Surrogate-model predictions

We ran ML-estimated r2SCAN+rVV10 on I4/mmm Gd2BiO2(101) on P63/mmc InSe(0001) (remark: this method failed a lab check: work of separation) and found that its work of separation is 0.6 J m⁻².
We ran ML-estimated r2SCAN+rVV10 on an A15 W(110)/PdTe(10-10) junction and found that its work of separation is 2.9 J m⁻².
When a NbSe3(001)/Gd2Ti2O7(110) junction is calculated with ML-estimated r2SCAN+rVV10 (remark: this method failed a lab check: work of separation), the work of separation is 0.4 J m⁻².
We ran ML-estimated r2SCAN+rVV10 on a PtIn2(111)/Si(100) junction (remark: this method failed a lab check: work of separation) and found that its work of separation is 1.8 J m⁻².